Surrogate-model predictions

ferroelectric orthorhombic hafnia, defect pair of substitutional Na on the Hf site and substitutional Li on the Hf site
functional: surrogate hybrid DFT (HSE06)
remark: shallow levels aren't counted
trap level E_t − E_v (2-/4-): 2.01 eV